Machine-learning estimates, not calculations

Formula & System & Theory & Remark & (1+/0) donor level below the conduction band [eV] \\
\hline
cubic diamond (C) & (Fe$_\text{i}$ + Si$_\text{C}$) complex & estimated HSE06 & shallow levels aren't counted & 1.81 \\